These calculated values have been blurred a little, so none is exact

compound, symmetry, system, theory, remark, result
wurtzite GaN, -, single B atom replacing Ga with one Fe atom in place of a host Ga atom as its nearest neighbour, approximate HSE06, -, binding energy (positive if they attract) (B_Ga(0) + Fe_Ga(-1) → B_Ga–Fe_Ga(-1)) -0.21 eV
Y2O3, Ia-3, "interstitial tungsten diffusion, bixbyite, charge +2, unpaired electrons: 2", approximate r2SCAN, -, energy barrier for diffusion (excluding formation) (in all three dimensions) 2.05 eV
YF3, -, "Ag in interstitial configuration [+1], orthorhombic", approximate HSE06, -, kinetic barrier to long-range diffusion (along [0 1 0]) 0.33 eV
zinc-blende BAs, -, nearest-neighbor pair of C substituting for As and Be at a B site, approximate HSE06, Be_B–C_As(0) may not be converged, transition level above valence band (0/-1) 0.79 eV
HfZrO4, Pc, "N on O's site next to Sc on Hf's site, an ordered alloy", approximate HSE06, -, thermodynamic +1/0 level above the valence band 1.96 eV
hexagonal GeO2, -, B on the Ge site, approximate HSE06, the host may rearrange around B_Ge(+1), position of the +1/0 level above the VBM -0.03 eV
ZnTe, -, "-1 state of N_int, zinc-blende", approximate HSE06, "The final single points moved r2SCAN's barrier by +0.13 eV, so it depends on the k-points, or on which electronic state a run finds", migration energy (in all three dimensions) 1.53 eV
wurtzite AlN, -, Ti on Al's site next to Zn on Al's site, approximate HSE06, -, binding energy associated with Ti_Al(0) + Zn_Al(-1) → Ti_Al–Zn_Al(-1) 0.08 eV
zinc-blende GaAs, F-43m, one Be atom in place of a host Ga atom and the S-on-As substitution on neighbouring sites, approximate HSE06, -, binding energy (positive if they attract) (Be_Ga(-1) + S_As(+1) → Be_Ga–S_As(0)) 0.8 eV
Al2O3, C2/m, "interstitial Mg atom, q = +2, θ-phase", approximate r2SCAN, -, diffusion barrier (along [0 1 0]) 0.4 eV
polar orthorhombic HfO2, -, interstitial oxygen paired with interstitial oxygen, approximate HSE06, -, E(0/-2) − E_VBM 2.2 eV
rock-salt MgO, -, sodium atom occupying a magnesium site beside sodium in place of one magnesium atom, approximate HSE06, -, fixed-charge binding energy for Na_Mg(-1) + Na_Mg(0) → Na_Mg–Na_Mg(-1) 0.22 eV
bixbyite In2O3, -, Sn on the In sublattice and C on the O sublattice on neighbouring sites, approximate HSE06, C_O–Sn_In(+5) may not be converged; the host may rearrange around C_O(+4), binding energy (positive if they attract) (C_O(+4) + Sn_In(+1) → C_O–Sn_In(+5)) -0.52 eV
C, Fd-3m, complex of oxygen on the carbon site and sulfur replacing a carbon atom, approximate HSE06, -, energy gain upon O_C(0) + S_C(+2) → O_C–S_C(+2) 3.1 eV
WSe2, -, "Zr_int in charge state +2, bulk 2H, unpaired electrons: 2", approximate r2SCAN, "r2SCAN's barrier changed by -0.15 eV from the smaller supercell to the larger, so it may not be converged in the cell's size", activation energy for migration (within the (0 0 1) plane) 0.98 eV
beta-SiC, -, P replacing a Si atom beside O on the C site, approximate HSE06, -, E_B (neutral) 1.44 eV
β-Ga2O3, C2/m, Li on Ga's site next to Ti on Ga's site, approximate HSE06, -, position of the +1/0 level above the VBM 1.25 eV
CdTe, F-43m, "interstitial H diffusion, zinc-blende, charge -1", approximate HSE06, -, migration barrier (in all three dimensions) 0.7 eV
hexagonal La2O3, -, nearest-neighbour pair of substitutional Y on the La site and the Hf-on-La substitution, approximate HSE06, -, binding energy (positive if they attract) (Hf_La(-1) + Y_La(0) → Hf_La–Y_La(-1)) 0.25 eV
wurtzite BeO, -, "S on the O site paired with a O vacancy, q = 0", approximate r2SCAN, At the highest saddle the closed shell isn't the lowest electronic state, long-range migration barrier (within the (0 0 1) plane) 5.23 eV
alpha-Ge, -, complex of B replacing a Ge atom and an O_i interstitial, approximate HSE06, -, complex binding energy with E_F at mid-gap 1.17 eV
Sc2O3, Ia-3, "La on Sc moving with a neighbouring V_Sc carrying total charge -3, bixbyite", approximate HSE06, -, migration barrier (in all three dimensions) 3.46 eV
LaAlO3, R-3c, "Ni(i) carrying total charge +2, rhombohedral", approximate r2SCAN, "At the highest saddle the closed shell isn't the lowest electronic state; If the spin changes on the way, to 2 unpaired electrons, the barrier in r2SCAN could be as low as 2.36 eV; If the spin changes on the way, to 2 unpaired electrons, the barrier in HSE06 could be as low as 2.08 eV", rate-limiting migration barrier (along [1 2 -1]) 2.56 eV
"SiGe, ordered as zinc blende (the real alloy is random)", -, nearest-neighbor pair of a V_Si vacancy and an antimony atom occupying a silicon site, approximate HSE06, Sb_Si–v_Si(0) can rearrange into a lower defect; Sb_Si–v_Si(-1) can rearrange into a lower defect; Sb_Si–v_Si can rearrange into a lower defect, transition level below conduction band (0/-1) 0.52 eV
silicon, -, S on Si's site next to interstitial C, approximate HSE06, S_Si–C_i(0) can rearrange into a lower defect; S_Si–C_i(0) has rearranged away from the named sites; S_Si–C_i can rearrange into a lower defect, complex binding energy with E_F at the conduction band's bottom 2.47 eV
2H-WS2, P63/mmc, Cl on S's site next to interstitial H, approximate HSE06, -, +2/0 thermodynamic level (from VBM) 0.46 eV
bulk 2H-MoS2, -, Ga_int [+1], approximate r2SCAN, "r2SCAN's barrier changed by -0.12 eV from the smaller supercell to the larger, so it may not be converged in the cell's size", activation energy for migration (within the (0 0 1) plane) 2.04 eV
α-quartz SiO2, -, Mg replacing a Si atom beside Mg substituting for Si, approximate HSE06, Mg_Si–Mg_Si can rearrange into a lower defect; the host may rearrange around Mg_Si(0), binding energy (positive if they attract) (between neutral defects) 3.58 eV
beta-Si3N4, -, carbon on the silicon site next to carbon at a silicon site, approximate HSE06, -, defect-pair binding energy for C_Si(0) + C_Si(+1) → C_Si–C_Si(+1) 0.63 eV
AlAs, -, "interstitially diffusing N, q = -1, zinc-blende", approximate r2SCAN, -, migration barrier (in all three dimensions) 1.73 eV
fcc Al, -, Mn_Al with a neighbouring V_Al, approximate r2SCAN, -, long-range migration barrier (in all three dimensions) 1.41 eV
fluorite CaF2, -, vacancy left by a missing F atom directly beside a vacancy left by a missing F atom, approximate HSE06, -, ε(+1/0) − E_V 7.3 eV